crystal; method; remark; n-type SBH [eV]
VN(100) contact to PdS(001); ML-r²SCAN+rVV10 with HSE06 band edges; this method failed a lab check; -0.1
Nb(100) contact to BAs(111)A, coincidence cell 2; ML-r²SCAN+rVV10 with HSE06 band edges; this method failed a lab check; 1.0
Mo(110) contact to LiNbO3(11-20); ML-r²SCAN+rVV10 with HSE06 band edges; this method failed a lab check; 0.8
Na(110) contact to AlF3(01-12); ML-r²SCAN+rVV10 with HSE06 band edges; this method failed a lab check; 1.8